Rh3Pd on amorphous ZrO2 was studied in ML-DFT (r2SCAN) (remark: a learned potential made the glass), where its rigid work of separation equals 1.5 J/m². Within ML-DFT (r2SCAN), the crystalline Ni3W/amorphous HfO2 interface, interfacial oxygen 4.5 nm⁻² (remark: a learned potential made the glass) is found to have a rigid work of separation of 2.9 J/m². Within ML-DFT (r2SCAN), Ta3Si on amorphous Al2O3 (remark: a learned potential made the glass) is found to have a rigid work of separation of 2.0 J/m². the Ta3Pd/amorphous ZrO2 interface was studied in ML-DFT (r2SCAN) (remark: a learned potential made the glass), where its rigid work of separation equals 3.2 J/m². Within ML-DFT (r2SCAN), the crystalline V3HfN4/amorphous ZrO2 interface, interfacial oxygen 7 nm⁻² (remark: a learned potential made the glass) is found to have a rigid work of separation of 4.0 J/m². Ta3Ag on amorphous ZrO2 was studied in ML-DFT (r2SCAN) (remark: a learned potential made the glass), where its rigid work of separation equals 2.0 J/m². Within ML-DFT (r2SCAN), the BaTa/amorphous HfSiO4 interface (remark: a learned potential made the glass) is found to have a rigid work of separation of 2.3 J/m². the Ti3Si/amorphous HfSiO4 interface, interfacial oxygen 2 nm⁻² was studied in ML-DFT (r2SCAN) (remark: a learned potential made the glass), where its rigid work of separation equals 2.5 J/m². Within ML-DFT (r2SCAN), the Sb3Al/amorphous HfO2 interface (remark: a learned potential made the glass) is found to have a rigid work of separation of 1.4 J/m². Within ML-DFT (r2SCAN), the Ga3Y/amorphous Al2O3 interface (remark: a learned potential made the glass) is found to have a rigid work of separation of 1.5 J/m². Within ML-DFT (r2SCAN), the CdPb/amorphous Al2O3 interface (remark: a learned potential made the glass) is found to have a rigid work of separation of 0.3 J/m². the crystalline Nb3HfN4/amorphous ZrO2 interface was studied in ML-DFT (r2SCAN) (remark: a learned potential made the glass), where its rigid work of separation equals 2.3 J/m². the In3Co/amorphous ZrO2 interface was studied in ML-DFT (r2SCAN) (remark: a learned potential made the glass), where its rigid work of separation equals 0.4 J/m². Within ML-DFT (r2SCAN), crystalline Ag3V on amorphous HfO2 with 7 O/nm² between them (remark: a learned potential made the glass) is found to have a rigid work of separation of 3.1 J/m². the MgW/amorphous HfO2 interface was studied in ML-DFT (r2SCAN) (remark: a learned potential made the glass), where its rigid work of separation equals 2.0 J/m². the GaLu/amorphous ZrO2 interface, interfacial oxygen 7 nm⁻² was studied in ML-DFT (r2SCAN) (remark: a learned potential made the glass), where its rigid work of separation equals 4.1 J/m². the crystalline Ti3Mo/amorphous SiO2 interface was studied in ML-DFT (r2SCAN) (remark: a learned potential made the glass), where its rigid work of separation equals 3.4 J/m². crystalline CrNi on amorphous ZrO2 with 2 O/nm² between them was studied in ML-DFT (r2SCAN) (remark: a learned potential made the glass), where its rigid work of separation equals 3.0 J/m². the Al3Fe/amorphous ZrO2 interface was studied in ML-DFT (r2SCAN) (remark: a learned potential made the glass), where its rigid work of separation equals 1.9 J/m². the crystalline Zr3TaN4/amorphous ZrO2 interface was studied in ML-DFT (r2SCAN) (remark: a learned potential made the glass), where its rigid work of separation equals 2.0 J/m². Within ML-DFT (r2SCAN), crystalline IrBeN2 on amorphous Al2O3 (remark: a learned potential made the glass) is found to have a rigid work of separation of 2.0 J/m². the OsRu/amorphous ZrO2 interface was studied in ML-DFT (r2SCAN) (remark: a learned potential made the glass), where its rigid work of separation equals 2.3 J/m². the GaLa/amorphous Al2O3 interface was studied in ML-DFT (r2SCAN) (remark: a learned potential made the glass), where its rigid work of separation equals 2.5 J/m². Within ML-DFT (r2SCAN), crystalline MoSn on amorphous ZrO2 (remark: a learned potential made the glass) is found to have a rigid work of separation of 0.9 J/m². the W3Nb/amorphous Al2O3 interface was studied in ML-DFT (r2SCAN) (remark: a learned potential made the glass), where its rigid work of separation equals 2.7 J/m². crystalline Y on amorphous Al2O3 was studied in ML-DFT (r2SCAN) (remark: a learned potential made the glass), where its rigid work of separation equals 4.4 J/m². the largely disordered SrZr/amorphous Al2O3 interface, interfacial oxygen 7 nm⁻² was studied in ML-DFT (r2SCAN) (remark: a learned potential made the glass), where its rigid work of separation equals 2.7 J/m². V3Pt on amorphous ZrO2 was studied in ML-DFT (r2SCAN) (remark: a learned potential made the glass), where its rigid work of separation equals 3.4 J/m². Within ML-DFT (r2SCAN), the crystalline Ta3TiC4/amorphous HfSiO4 interface (remark: a learned potential made the glass) is found to have a rigid work of separation of 1.2 J/m². Co3Pt on amorphous HfO2 was studied in ML-DFT (r2SCAN) (remark: a learned potential made the glass), where its rigid work of separation equals 1.9 J/m². the W3Ru/amorphous ZrO2 interface was studied in ML-DFT (r2SCAN) (remark: a learned potential made the glass), where its rigid work of separation equals 3.0 J/m². Within ML-DFT (r2SCAN), the Sc3V/amorphous HfO2 interface (remark: a learned potential made the glass) is found to have a rigid work of separation of 4.2 J/m².